Rough figures, taken from calculations and perturbed at random

approximate HSE06 predicts that a defect pair of a hydrogen interstitial and an oxygen interstitial in ferroelectric orthorhombic HfO$_2$ has a binding energy for $\mathrm{H_{i}}^{•}$ + $\mathrm{O_{i}}$′′ ⇌ ($\mathrm{H_{i}}$–$\mathrm{O_{i}}$)′ (energy released on pairing) of 1.08 eV. approximate HSE06 gives a defect pair of an arsenic dopant on a nitrogen site and a scandium dopant on a gallium site in GaN (gallium nitride) a double donor level (+/2+) above E$_v$ of 0.44 eV. approximate HSE06 predicts that a defect pair of an arsenic dopant on a silicon site and a vanadium dopant on a silicon site in 4H-SiC (P6$_3$mc) has a binding energy for $\mathrm{As_{Si}}^{•}$ + $\mathrm{vanadium_{Si}}^{•}$ ⇌ ($\mathrm{As_{Si}}$–$\mathrm{vanadium_{Si}}$)$^{••}$ (energy released on pairing) of -0.46 eV. approximate HSE06 gives a defect pair of a substitutional carbon dopant and a chromium interstitial in Si a binding energy for $\mathrm{C_{Si}}^{×}$ + $\mathrm{Cr_{i}}^{•}$ ⇌ ($\mathrm{C_{Si}}$–$\mathrm{Cr_{i}}$)$^{•}$ (energy released on pairing) of -0.61 eV. approximate HSE06 predicts that a defect pair of a strontium dopant on a zirconium site and a strontium dopant on a zirconium site in baddeleyite (ZrO$_2$) has a binding energy for Fermi energy at mid-gap (energy released on pairing) of -0.73 eV. approximate HSE06 gives a defect pair of a lanthanum dopant on a hafnium site and a tungsten dopant on a hafnium site in ordered Hf$_{0.5}$Zr$_{0.5}$O$_2$ (Pc) (an ordered alloy) a binding energy for $\mathrm{La_{Hf}}$′ + $\mathrm{W_{Hf}}$′ ⇌ ($\mathrm{La_{Hf}}$–$\mathrm{W_{Hf}}$)′′ (energy released on pairing) of 0.25 eV.